Estimates, from a fitted model

Table. ML-estimated Debye temperature [kelvin].
Ga2SiSe, 324
Eu$_{2.25}$Ca$_{0.75}$Ni$_{1.89}$Sn$_7$, 212
GaPt$_5$, 238
MnCd2S2, 222
Pr$_4$InOs, 178
BaNiAsF, 258
V0.97Sb1.9Pb0.1, 259
Zr5Ge2.63Ru0.37, 336
GaGe$_3$Rh, 313
PtAsSe, 263
Co$_6$W$_6$N, 394
SmNi₂B₂C, 465
Eu$_3$InAs$_3$, 217
V0.23Zr0.77, 201
CsLuMo2O8, 231
MnFeCo, 445